Compound & Symmetry & Method & Result \\
\hline
CdAl$_{3}$GeP$_{5}$ & P2$_{1}$ & ML-r2SCAN meta-GGA & r2SCAN electronic dielectric constant 8.5 \\
KLiPO$_{3}$F·H$_{2}$O & P2$_{1}$/c & ML-r2SCAN meta-GGA & optical permittivity ε$_{opt}$ 2.14 \\
Sr$_{4}$Zr$_{3}$O$_{10}$ & Pbca & ML-r2SCAN meta-GGA & r2SCAN electronic dielectric constant 4.08 \\
PdGeS & Pca2$_{1}$ & ML-r2SCAN meta-GGA & optical permittivity ε$_{opt}$ 22.6 \\
CsPbPO$_{4}$ & Pnma & ML-r2SCAN meta-GGA & optical permittivity ε$_{opt}$ 3.15 \\
Rb$_{3}$PaO$_{4}$ & Cmmm & ML-r2SCAN meta-GGA & optical permittivity ε$_{opt}$ 3.24 \\
B$_{3}$AsO$_{6}$ & Pa-3 & ML-HSE06 hybrid DFT & optical permittivity ε$_{opt}$ 2.36 \\
Y2ScN3 & Immm & ML-HSE06 hybrid DFT & optical permittivity ε$_{opt}$ 8.3 \\
Fr$_{2}$KRbAg$_{4}$Te$_{4}$ & Pm & ML-r2SCAN meta-GGA & optical permittivity ε$_{opt}$ 5.84 \\
AlMoOF$_{7}$ & Fdd2 & ML-r2SCAN+U and HSE06 & optical permittivity ε$_{opt}$ 2.17 \\
Ba$_{2}$PrTeO$_{6}$ & P-1 & ML-HSE06 hybrid DFT & optical permittivity ε$_{opt}$ 4.24 \\
MgIn$_{2}$GeN$_{4}$ & Pmn2$_{1}$ & ML-r2SCAN meta-GGA & optical permittivity ε$_{opt}$ 5.79 \\
TeS & C2 & ML-HSE06 hybrid DFT & optical permittivity ε$_{opt}$ 10.0 \\
BaPbHf$_{2}$Se$_{6}$ & Pmn2$_{1}$ & ML-HSEsol & optical permittivity ε$_{opt}$ 9.1 \\
MgMnZrS$_{4}$ & Cc & ML-r2SCAN and HSE06 & optical permittivity ε$_{opt}$ 6.31 \\
Tl$_{2}$MoF$_{6}$ & Pbam & ML-HSE06 hybrid DFT & optical permittivity ε$_{opt}$ 2.92 \\
HgCa$_{2}$Se$_{3}$ & P-3m1 & ML-r2SCAN and r2SCAN+rVV10 & optical permittivity ε$_{opt}$ 7.09 \\
Sr2SiO4 & P-3c1 & ML-HSE06, on the structure from r2SCAN0 & optical dielectric constant ε$_{∞}$ calculated with HSE06 2.93 \\
BaAgAs & P6$_{3}$/mmc & ML-HSE06 hybrid DFT & optical permittivity ε$_{opt}$ 11.4 \\
Ba$_{3}$LaAlO$_{6}$ & R-3c & ML-r2SCAN meta-GGA & optical permittivity ε$_{opt}$ 3.99 \\
Sr2MgAlN3 & P212121 & ML-r2SCAN meta-GGA & r2SCAN electronic dielectric constant 5.29 \\
Sr$_{2}$TiSiN$_{4}$ & P3m1 & ML-r2SCAN meta-GGA & optical permittivity ε$_{opt}$ 5.92 \\
BaLa2NiO5 & Immm & ML-HSE06 hybrid DFT & optical permittivity ε$_{opt}$ 4.27 \\
Na$_{6}$Ga$_{3}$BiAs$_{6}$ & P2$_{1}$/c & ML-r2SCANh & optical permittivity ε$_{opt}$ 8.7 \\
SbAsOSeS & P2$_{1}$/c & ML-r2SCAN meta-GGA & optical permittivity ε$_{opt}$ 7.15 \\
BaAc$_{2}$O$_{4}$ & I-42d & ML-HSE06 hybrid DFT & optical permittivity ε$_{opt}$ 4.06 \\
KSbF$_{6}$ & I4cm & ML-r2SCAN meta-GGA & optical permittivity ε$_{opt}$ 1.88 \\
Ra$_{2}$Pt$_{3}$O$_{8}$ & C2/m & ML-r2SCAN meta-GGA & optical permittivity ε$_{opt}$ 5.56 \\
Sc$_{4}$Te$_{3}$PoCl$_{4}$ & P2$_{1}$/m & ML-r2SCAN meta-GGA & r2SCAN electronic dielectric constant 7.09 \\
BaSrBe4N4 & I4/mcm & ML-r2SCAN meta-GGA & r2SCAN electronic dielectric constant 4.95 \\
CaGdCuSeS$_{2}$ & Cmcm & ML-HSE06 hybrid DFT & optical permittivity ε$_{opt}$ 6.02 \\
Gd4Hf2Po5S5 & P-3 & ML-r2SCAN and HSE06 & optical permittivity ε$_{opt}$ 9.1 \\